Estimates for ideal, clean interfaces

formula; functional; remark; result
Fm-3m PbS(111) on F-43m GaSb(111)A; surrogate r²SCAN+rVV10; -; separation work 0.65 J m⁻²
Fm-3m Li2O(111) on Fm-3m CdF2(111); surrogate r²SCAN+rVV10; -; separation work 0.56 J m⁻²
Mn₃Ga(001) [I4/mmm] grown on SrH₂(001) [Pnma]; surrogate r²SCAN+rVV10; this method failed a lab check: work of separation; separation work 1.24 J m⁻²
Fe₃Al₂Si₄(010) [Cmcm] grown on Cs₂SnCl₆(110) [Fm3̄m]; surrogate r²SCAN+rVV10; this method failed a lab check: work of separation; separation work 1.29 J m⁻²
Sc₅Si₃(0001) [P6₃/mcm] grown on Rb₂O(111) [Fm3̄m]; surrogate r²SCAN+rVV10; this method failed a lab check: work of separation; separation work 1.77 J m⁻²
Ir(001) on top of Ta-terminated Ta₂N(101̄1) (ε-Fe2N type); surrogate r²SCAN+rVV10; this method has passed no lab check, and failed one on pairs that react; ideal work of separation (W_sep) 6.15 J m⁻²
HoTe(100) [Fm3̄m] grown on NaI(100) [Fm3̄m]; surrogate r²SCAN+rVV10; this method failed a lab check: work of separation; separation work 0.55 J m⁻²
LaZn(110) [Pm3̄m] grown on Cs₂GeF₆(110) [Fm3̄m]; surrogate r²SCAN+rVV10; this method failed a lab check: work of separation; separation work 0.52 J m⁻²
LaCuO₂(011̄2) [R3̄m] grown on Sn₂S₃(001) [Pnma]; surrogate r²SCAN+rVV10; -; separation work 0.48 J m⁻²
Fm-3m LiF(100) on F-43m LiZnP(110); surrogate r²SCAN+rVV10; -; separation work 0.45 J m⁻²
TiAl₃(101) [I4/mmm] grown on Mo(111) [Im3̄m]; surrogate r²SCAN+rVV10; -; separation work 4.41 J m⁻²
TaO₂(100) [P4₂/mnm] grown on B(011̄2) [R3̄m]; surrogate r²SCAN+rVV10; this method failed a lab check: work of separation; separation work 2.9 J m⁻²
Al(100) [Fm3̄m] grown on Ta₂C(011̄1) [P3̄m1]; surrogate r²SCAN+rVV10; -; separation work 3.15 J m⁻²
AuSn(101̄1) [P6₃/mmc] grown on V₃S(110) [I4̄2m]; surrogate r²SCAN+rVV10; -; separation work 2.26 J m⁻²
InP(110) [F4̄3m] grown on Sc₂S₃(001) [Fddd]; surrogate r²SCAN+rVV10; -; separation work 0.66 J m⁻²
Pmn21 Te2SO7(010) on Pm-3m RbCaF3(100); surrogate r²SCAN+rVV10; -; separation work 0.15 J m⁻²
LaOBr(001) [P4/nmm] grown on CaNb₂O₄(100) [Pbcm]; surrogate r²SCAN+rVV10; -; separation work 0.56 J m⁻²
CsS(010) [Immm] grown on TlAgTe(001) [Pnma]; surrogate r²SCAN+rVV10; -; separation work 0.62 J m⁻²
YSi₂(001) [I4₁/amd] grown on MnTe(101̄2) [P6₃/mmc]; surrogate r²SCAN+rVV10; this method failed a lab check: work of separation; separation work 0.98 J m⁻²
R-3m Pt3Te4(0001) on R-3 CaSnF6(01-12); surrogate r²SCAN+rVV10; this method failed a lab check: work of separation; separation work 0.16 J m⁻²
MnAs(101̄0) [P6₃/mmc] grown on CuAu(001) [P4/mmm]; surrogate r²SCAN+rVV10; -; separation work 2.2 J m⁻²
Se(101̄0) [P3₁21] grown on BeF₂(101̄1) [P3₁21]; surrogate r²SCAN+rVV10; -; separation work 0.25 J m⁻²
RuAl(110) on ZrSiO4(100) (zircon structure); surrogate r²SCAN+rVV10; this method failed a lab check: a work of adhesion's change between two substrates; ideal work of separation (W_sep) 1.08 J m⁻²
PdSi(011) [Pnma] grown on YB₄(100) [P4/mbm]; surrogate r²SCAN+rVV10; -; separation work 2.56 J m⁻²